# Neural-network predictions for materials that may not exist (not calculations)

orthorhombic Y2WO6 (yttrium tungsten oxide) (P2_12_12_1, #19), missing O atom (v_O), under the most favorable growth conditions for the defect | ML-r2SCAN with HSE06 band edges (remark: further charges may be stable) | energy of defect formation with the Fermi level at the gap centre -0.4 eV
Al on ZnO(0001) | ML-r2SCAN meta-GGA | interface energy -5.8 J m-2
Lu5Si3 on AlGaN2(10-10) | ML-r2SCAN with HSE06 band edges (remark: this method failed a lab check) | Ec − EF at the interface 1.5 eV
orthorhombic Nb2RuIr5 intermetallic (Pbam, #55) | ML-r2SCAN meta-GGA | intrinsic resistivity at 300 K 13 μΩ cm
ScIn3 on AlGaN2(10-10) | ML-r2SCAN with HSE06 band edges (remark: this method failed a lab check) | Ec − EF at the interface 1.4 eV
amorphous Ta0.08Sb0.18Te0.23Se0.51 | an ML model of a learned potential | ρ_mass 5.3 g/cm^3
In0.1875Al0.8125N/In0.125Al0.6875Ga0.1875N on GaN(0001) | ML-HSE06+SOC (remark: this method failed a lab check) | valence-band edge of In0.1875Al0.8125N above that of In0.125Al0.6875Ga0.1875N 0.0 eV
a-SiO2/a-HfO2 (oxide layer: 75% Ge + 25% Mo) | ML-r2SCAN meta-GGA (remark: a learned potential made the glass; this method failed a lab check; the HfO2 is largely crystalline) | threshold voltage shift -0.15 V
hexagonal WSe2 (tungsten selenide) (P6_3/mmc, #194), Cl substitutional on Se (Cl_Se) | an ML model of the study of a defect (r2SCAN+rVV10, against HSE06's band edges) (remark: further charges may be stable) | mid-gap defect formation energy in the most favourable chemical-potential limit 1.2 eV
Fd-3m Si(111) on I41/a CaMoO4(101) | ML-r2SCAN+rVV10 with HSE06 band edges | valence-band edge of Si above that of CaMoO4 3.7 eV
tetragonal AgAu6Al intermetallic (P4/mmm, #123) | ML-r2SCAN, quasi-harmonic to first order | average linear CTE at 300 K (r2SCAN) 18 ×10⁻⁶ K⁻¹
amorphous H8Ge6Te65Se21 | ML-r2SCAN with HSE06's shift (remark: a learned potential made the glass; this method failed a lab check) | predicted Eg (Tauc) 0.7 eV
tetragonal Th4AuHg intermetallic (I422, #97), neutral missing Hg atom (v_Hg), mercury chemical potential at its upper limit | ML-r2SCAN+rVV10 | energy of formation 1.8 eV
HoHS (P-6m2) | ML-HSE06 hybrid DFT | ε_inf 6.8
tetragonal LaTiGe (lanthanum titanium germanide) (P4/nmm, #129) | ML-r2SCAN meta-GGA | intraband plasma frequency 2.2 eV
orthorhombic BeSiN2 (Pca2_1, #29), interstitial H atom (H_i) | an ML model of the study of a defect (r2SCAN, against HSE06's band edges, with one trapped carrier's self-interaction removed) (remark: further charges may be stable) | mid-gap defect formation energy in the most favourable chemical-potential limit 2.6 eV